Rough figures, taken from calculations and perturbed at random

* MgO (Fm-3m), Al_Mg-F_O complex: approximate HSE06 binding energy at E_F = the valence band's top -0.5 eV
* α-Al2O3, Ca_Al-Zr_Al complex: approximate HSE06 stabilization energy of the pair in Ca_Al(+1) + Zr_Al(+1) → Ca_Al–Zr_Al(+2) 0.3 eV
* wurtzite GaN, complex of Be substituting for Ga and a missing Ga atom: approximate HSE06 (remark: Be_Ga–v_Ga can rearrange into a lower defect) pair binding energy (Be_Ga(-1) + v_Ga(0) → Be_Ga–v_Ga(-1)) 0.09 eV
* cubic Sc2O3, nearest-neighbour pair of a single N atom replacing O and F occupying one O site: approximate HSE06 binding energy with pair and constituents neutral 3.26 eV
* β-Si3N4, Ge on the Si sublattice next to an extra H atom between lattice sites: approximate HSE06 binding energy (positive if they attract) (Ge_Si(0) + H_i(+1) → Ge_Si–H_i(+1)) -0.07 eV
* β-Ga2O3, Al replacing a Ga atom next to a Ga vacancy: approximate HSE06 (remark: Al_Ga–v_Ga can rearrange into a lower defect; v_Ga can rearrange into a lower defect) stabilization energy of the pair in Al_Ga(0) + v_Ga(0) → Al_Ga–v_Ga(0) 0.14 eV
* wurtzite AlN, nearest-neighbour configuration of O substituting for N and a single N vacancy: approximate HSE06 binding energy (positive if they attract) (between neutral defects) 1.83 eV